Machine-learning estimates, not calculations

Within estimated r2SCAN+rVV10, Nb(110) on top of YNiBi(110) (remark: this method failed a lab check: work of separation) is found to have an ideal work of separation (W$_{sep}$) of 2.96 J/m2.